ML-DFT (r2SCAN) predicts that the interface between crystalline MoZrC2 and a-ZrO2 (remark: a learned potential made the glass) has a W_sep (unrelaxed) of 1.95 J/m2.
ML-DFT (r2SCAN) predicts that the interface between crystalline Ag3Cu and a-ZrO2 (remark: a learned potential made the glass) has a W_sep (unrelaxed) of 0.54 J/m2.
ML-DFT (r2SCAN) predicts that the interface between crystalline WN and a-ZrO2 (remark: a learned potential made the glass) has a W_sep (unrelaxed) of 2.71 J/m2.
ML-DFT (r2SCAN) predicts that largely disordered Sc3Ni on amorphous ZrO2 (remark: a learned potential made the glass) has a W_sep (unrelaxed) of 4.98 J/m2.